| Compound | Space group | System | Functional | Remark | Result |
|---|---|---|---|---|---|
| Pnma NiGe(101) on P63mc AlN(11-20) | - | - | ML-r2SCAN+rVV10 with HSE06 band edges | this method failed a lab check | φBn 2.91 eV |
| a-Al2O3 covered by BaCu | - | - | ML-r²SCAN | a learned potential made the glass; this method failed a lab check | effective work function 3.29 eV |
| monoclinic Sc4SeS5 | C2/m | antisite selenium on the scandium sublattice, at the allowed chemical potentials that minimize its formation energy | ML-r2SCAN+rVV10 with HSE06 band edges | further charges may be stable | midgap formation energy 1.77 eV |
| orthorhombic Sr5Se4S | Immm | substitutional potassium on the strontium site | ML-r2SCAN+rVV10 with HSE06 band edges | further charges may be stable | acceptor ionization energy (0/−) 0.36 eV |
| orthorhombic Sc2SrS4 | Pnma | - | ML-r2SCAN+rVV10 | - | compression modulus 76 GPa |
| MgZnCdTe3 | I212121 | Te vacancy, in the growth that favours it most | ML-r2SCAN+rVV10 with HSE06 band edges | further charges may be stable | midgap formation energy 2.05 eV |
| a-BSiPOx (B:Si:P = 47:33:20) | - | - | ML-r2SCAN+rVV10 | a learned potential made the glass | energy of formation -2.61 eV per atom |
| triclinic TiHfY2La2O10 | P-1 | - | ML-r2SCAN, quasi-harmonic to first order | - | mean linear thermal expansion coefficient at 300 K from r2SCAN 8.0 10⁻⁶/K |
| monoclinic calcium manganese oxide | C2/m | - | ML-r²SCAN | - | average lattice thermal conductivity κL at 300 K without isotope scattering (Boltzmann transport equation, r2SCAN) 11.7 W m-1 K-1 |
| crystalline IrRu on amorphous Al2O3 with 4.5 O/nm² between them | - | - | ML-r²SCAN | a learned potential made the glass | unrelaxed W_sep 1.44 J/m2 |
| Ag2Al2Se3S | C2 | Mg on Al's site | ML-r2SCAN with HSE06 band edges | further charges may be stable | acceptor ionization energy (0/−) 0.24 eV |
| trigonal Au3RuPd3Sc6Y6 | P-3c1 | - | ML-r²SCAN | - | plasma frequency 2.07 eV |
| trigonal MnCuSrSe2 | P3m1 | - | ML-HSE | - | predicted band-gap energy 1.96 eV |
| AlAs0.6875Sb0.3125/Al0.25Ga0.75As0.4375Sb0.5625 on GaSb(110) | - | - | ML-HSE06 with spin–orbit coupling | this method failed a lab check | valence band lineup (AlAs0.6875Sb0.3125 measured from Al0.25Ga0.75As0.4375Sb0.5625) -0.39 eV |
| LaScO3/SrxPb1−xHfO3 (x = 0.5) on LaInO3(001) | - | - | an ML model of a dielectric-dependent hybrid with spin–orbit coupling | this method failed a lab check | valence band lineup (LaScO3 measured from Sr0.5Pb0.5HfO3) -0.71 eV |
| Ca3V2O8(100) (C2/m) on a KAgO(110) (I4/mmm) substrate | - | - | ML-r2SCAN+rVV10 with HSE06 band edges | - | valence band lineup (Ca3V2O8 measured from KAgO) -1.88 eV |